Estimates from a network trained on simulations for real and hypothetical materials (not calculations)

When AuGa on GaN(10-10) is calculated with ML-DFT (r2SCAN), the specific interface energy γ<sub>i</sub> is 1.16 J/m².

We ran ML-hybrid DFT (HSE06) on AgBi10Ir2Pt7 (space group P42/mmc) and found that its predicted VBM–CBM gap is 0.00 eV.

When InGaO<sub>3</sub>(0001) with a TaO<sub>2</sub>(100) overlayer is calculated with ML-r²SCAN+rVV10 with HSE06 band edges (remark: this method failed a lab check), the Schottky barrier to the conduction band is -0.53 eV.

When GaAs/Al<sub>0.375</sub>Ga<sub>0.625</sub>As<sub>0.9375</sub>P<sub>0.0625</sub> grown on GaAs<sub>0.375</sub>P<sub>0.625</sub>(001) is calculated with ML-HSE06 + spin-orbit coupling (remark: this method failed a lab check), the CBM of Al<sub>0.375</sub>Ga<sub>0.625</sub>As<sub>0.9375</sub>P<sub>0.0625</sub> relative to GaAs is 0.08 eV.

When a Cu(001)/KMgF<sub>3</sub>(110) (cubic perovskite type) stack is calculated with ML-r²SCAN+rVV10 with HSE06 band edges, the Schottky barrier to the conduction band is 3.31 eV.

When monolayer BiOBr on As(0001) is calculated with ML-r²SCAN+rVV10, the unrelaxed interfacial cleavage energy is 0.24 J/m².

We ran an ML model of a dielectric-dependent hybrid + spin-orbit coupling on Ba<sub>x</sub>Ca<sub>1−x</sub>TiO<sub>3</sub> (x = 0.5)/CaHfO<sub>3</sub> grown on Ba<sub>0.5</sub>Ca<sub>0.5</sub>TiO<sub>3</sub>(001) (remark: this method failed a lab check) and found that its CBM of CaHfO<sub>3</sub> relative to Ba<sub>0.5</sub>Ca<sub>0.5</sub>TiO<sub>3</sub> is 2.72 eV.

When Cd<sub>x</sub>Mg<sub>1−x</sub>Te (x = 0.875)/Hg<sub>0.4375</sub>Zn<sub>0.5625</sub>S<sub>0.125</sub>Te<sub>0.875</sub> grown on CdTe(001) is calculated with ML-HSE06 + spin-orbit coupling (remark: this method failed a lab check), the CBM of Hg<sub>0.4375</sub>Zn<sub>0.5625</sub>S<sub>0.125</sub>Te<sub>0.875</sub> relative to Cd<sub>0.875</sub>Mg<sub>0.125</sub>Te is -0.60 eV.

We ran an ML model of the study of adsorption in HSE06+D4 (starting from r²SCAN's structures) on the (110) surface of Rh2Pd4GaBi (space group Fd-3m) and found that its E<sub>ads</sub> of H<sub>2</sub>O (HSE06+D4) is -0.60 eV.

When LuZn<sub>14</sub>AgAu<sub>2</sub> (space group P3) is calculated with ML-DFT (r2SCAN), the predicted VBM–CBM gap is 0.00 eV.

When ordered Ga<sub>0.25</sub>In<sub>0.75</sub>Zr<sub>3</sub> (space group P4/mmm) is calculated with ML-DFT (r2SCAN), the Drude plasma frequency is 2.91 eV.

We ran ML-DD-RSH-CAM on an interstitial hydrogen atom in Bi<sub>2</sub>Te<sub>2</sub>Se (space group I4mm) (remark: further charges may be stable) and found that its (+/0) defect level above the top of the valence band is 0.61 eV.

When FeVF4 (space group C2/c) is calculated with ML-hybrid DFT (HSE06), the high-frequency dielectric constant is 2.50.

We ran ML-r²SCAN+rVV10 on NdGaTe<sub>2</sub> (space group R-3m) and found that its Drude plasma frequency is 0.81 eV.

When the (001) surface of Ho2Cu(SO4)2(TeO3)2 (space group P-1) (from the bulk band edges) is calculated with ML-hybrid DFT (HSE06) (remark: 4f levels left out), the IP is 8.18 eV.

We ran ML-r²SCAN with HSE06 band edges on calcium-site lithium in CaV<sub>2</sub>O<sub>6</sub> (calcium metavanadate) (space group C2/m) (remark: further charges may be stable) and found that its (0/-) defect level above the top of the valence band is 1.11 eV.